Estimated by a model fitted to DFT

Task: estimate the estimated r²SCAN+rVV10 result for R-3m CuAlO2(01-12) on P4/nmm LaCuOSe(102).
Answer: work of separation W_sep 0.83 J/m2

Q: What does estimated r²SCAN+rVV10 give for Al3Sc(111) on MoC(10−10) (tungsten carbide structure) (remark: this method has passed no lab check, and failed one on pairs that react)?
A: The work of separation W_sep is 3.64 J/m2.